ML estimates for possibly hypothetical materials.

Calculations on CaSn2 [Fd-3m] with ML-DFT-r2SCAN yield a reflectivity at the dip wavelength of 47.2 %.
Calculations on hexagonal La₃IrAu₂Al₃ [P-62m] with ML-DFT-r2SCAN yield a reflectivity at the dip wavelength of 43.8 %.
With ML-DFT-r2SCAN, we obtain for orthorhombic Y₃Rh₄P₄ [Immm] a reflectivity at the dip wavelength of 42.5 %.
Calculations on cubic BaCa₂ [Fd-3m] with ML-DFT-r2SCAN yield a reflectivity at the dip wavelength of 45.0 %.
With ML-DFT-r2SCAN, we obtain for cubic V₂Sn [Fm-3m] a reflectivity at the dip wavelength of 47.0 %.
With ML-DFT-r2SCAN, we obtain for cubic Ag₂Nb₃TeS₆ [Pn-3m] a reflectivity at the dip wavelength of 29.5 %.
Calculations on GaIr2Bi [I-42d] with ML-r2SCAN+rVV10 yield a reflectivity at the dip wavelength of 47.5 %.
Calculations on cubic LaSbCu₄ [F-43m] with ML-DFT-r2SCAN yield a reflectivity at the dip wavelength of 52.1 %.